Estimates, from a fitted model

ML-estimated atomic volume [Å³]:
CoSiMo: 12.49
Li₃InFe₂O₆: 9.66
CsLi₆B₂O₆F: 11.30
CuS3Cl: 22.0
KAs3O8: 13.31
Y₂Zr₂Se₂O₅: 16.55
NdIn₂ClO₄: 15.56
Rb₂CeCl₆: 30.8
MnGa₂S₃.₇Te₀.₃: 22.5
CsKW3O10: 15.35
K₂FeSi₄O₁₀F: 14.17
NiH₈C₂N₄Cl₂O₂ (Cc, No. 9): 10.82
Pd₀.₀₆Mg₀.₉₄NiBi: 19.73
La₂Mg₂I: 31.4
TbSCl: 24.2
PrGe₆Ru₆: 15.68